Calculated results with some random noise added

formula	symmetry	case	theory	remark	result
SnO2	P42/mnm	diffusing Li interstitials with charge +1, rutile	approximate r2SCAN	-	migration energy (along [0 0 1]) 0.58 eV
quartz (SiO2)	P3221	nearest-neighbor pair of a N_O substitution and a Ge_Si substitution	approximate HSE06	-	neutral-state association energy 0.35 eV
monoclinic HfO2	-	lutetium substituting for hafnium next to titanium substituting for hafnium	approximate HSE06	-	ε(-1/-2) referenced to the valence band edge 4.06 eV
HfZrO4	Pc	Ga on Hf's site next to Ta on Hf's site, an ordered alloy	approximate HSE06	-	binding energy (positive if they attract) (Ga_Hf(-1) + Ta_Hf(+1) → Ga_Hf–Ta_Hf(0)) 0.34 eV
Au	Fm-3m	substitutional Ta on the Au sublattice diffusing with a Au vacancy, fcc	approximate r2SCAN	-	migration energy (in all three dimensions) 1.8 eV
2H-WS2	P63/mmc	W vacancy	approximate HSE06	-	thermodynamic 0/-1 level above the valence band 0.18 eV
cubic Y2O3	-	complex of the Si_Y substitutional defect and Hf substituting for Y at nearest-neighbour separation	approximate HSE06	-	+3/+2 level, VBM-referenced 0.52 eV
TiO2	I41/amd	vacancy-mediated tungsten diffusion, anatase, on Ti's site, paired with a vacancy of Ti, charge -2	approximate HSE06	-	activation energy for migration (along [1 0 0]) 3.17 eV
hexagonal La2O3	-	Ge on the La sublattice adjacent to a single Hf atom replacing La	approximate HSE06	-	energy released by the reaction Ge_La(+1) + Hf_La(+1) → Ge_La–Hf_La(+2) -0.21 eV
2H-WSe2	-	O on the Se site beside Nb on the W site	approximate HSE06	-	energy gain upon Nb_W(-1) + O_Se(0) → Nb_W–O_Se(-1) 0.39 eV
In2O3	Ia-3	Mg hopping via vacancies, bixbyite, on In's site, paired with a vacancy of In, charge -4	approximate HSE06	The guest and the vacancy have formal charges of one sign, so they may repel, and be kept together only by the definition	activation energy for migration (in all three dimensions) 1.86 eV
cubic BN	-	C on B's site next to C on N's site	approximate HSE06	-	binding energy associated with C_B(+1) + C_N(0) → C_B–C_N(+1) 1 eV
alpha-Al2O3	R-3c	N on O's site next to Zn on Al's site	approximate HSE06	-	position of the +2/0 level above the VBM 1.82 eV
fluorite CaF2	-	complex of La at a Ca site and an extra, interstitial F atom	approximate HSE06	the host may rearrange around La_Ca–F_i(-2); the host may rearrange around La_Ca(-1)	binding energy (positive if they attract) (La_Ca(-1) + F_i(-1) → La_Ca–F_i(-2)) 0.17 eV
monoclinic ZrO2	P21/c	1NN complex of the C_O substitutional defect with a single N atom replacing O	approximate HSE06	a level of C_O–N_O may be missing	(+2/+1) level measured from the valence band maximum 3.2 eV
germanium	-	S-on-Ge substitution as a nearest neighbour of Sn on the Ge sublattice	approximate HSE06	-	location of ε(+1/0) above the valence band edge 0.49 eV
orthorhombic Si2N2O	-	one B atom in place of a host Si atom as a nearest neighbour of one C atom in place of a host N atom	approximate HSE06	B_Si–C_N can rearrange into a lower defect	-1/-2 thermodynamic level (from VBM) 4.19 eV
diamond cubic Si	Fd-3m	complex of As replacing a Si atom and a Se atom occupying a Si site	approximate HSE06	at or just beyond a band edge in HSE06	+2/+1 level relative to the VBM 0.16 eV
zinc-blende ZnTe	-	Al_Zn-Al_Zn complex	approximate HSE06	-	transition level below conduction band (+2/0) 0.53 eV
4H-SiC	-	extra O atom between lattice sites paired with the Sc-on-Si substitution at nearest-neighbour distance	approximate HSE06	-	binding energy (Fermi level at the conduction band's bottom) -0.03 eV
AlAs	-	Hf(Al) diffusing via V(Al) [-2], zinc-blende	approximate r2SCAN	-	rate-limiting migration barrier (in all three dimensions) 1.75 eV
BeO	-	+2 state of vacancy-mediated S_O (V_O partner), wurtzite	approximate r2SCAN	-	energy barrier for diffusion (excluding formation) (within the (0 0 1) plane) 2.7 eV
ZrSiO4	-	interstitial Br, q = +1, zircon-type	approximate HSE06	-	rate-limiting migration barrier (along [0 0 1]) 0.25 eV
β-Ga2O3	-	1NN complex of the N-on-O substitution with substitutional C on the O site	approximate HSE06	-	Fermi-level-dependent binding energy at mid-gap 2.02 eV
tetragonal SrTiO3	-	Ni in interstitial configuration, q = +2	approximate r2SCAN	At the highest saddle the closed shell isn't the lowest electronic state; If the spin changes on the way, to 2 unpaired electrons, the barrier in r2SCAN could be as low as 1.77 eV; If the spin changes on the way, to 2 unpaired electrons, the barrier in HSE06 could be as low as 1.78 eV	diffusion barrier (in all three dimensions) 2.69 eV
zinc-blende InP	-	Ga on P's site	approximate HSE06	Ga_P(+1) can rearrange into a lower defect	+1/0 charge-state transition energy above the VBM 0.15 eV
HfSiO4	I41/amd	F_O-F_O complex	approximate HSE06	the host may rearrange around F_O–F_O(-2); some electrons of F_O–F_O(-4) may be the host's own	transition level above valence band (-2/-4) 6.4 eV
2H-MoS2	P63/mmc	substitutional titanium on the molybdenum sublattice beside selenium at a sulfur site	approximate HSE06	-	Fermi-level-dependent binding energy at the valence band's top -0.2 eV
wurtzite ZnO	P63mc	one Cl atom in place of a host O atom as a nearest neighbour of the Sn-on-Zn substitution	approximate HSE06	-	+3/+1 charge-state transition energy above the VBM 2.58 eV
cubic Sc2O3	Ia-3	nearest-neighbour configuration of a vacant O site and F on the O sublattice	approximate HSE06	-	binding energy (positive if they attract) (F_O(0) + v_O(0) → F_O–v_O(0)) 0.46 eV
wurtzite GaN	-	nearest-neighbor pair of a Si_Ga substitution and a Ca_Ga substitution	approximate HSE06	-	fixed-charge binding energy (q = +1) 0.34 eV
GaP	-	interstitial F atoms in charge state -1, zinc-blende	approximate r2SCAN	-	migration barrier (in all three dimensions) 1.49 eV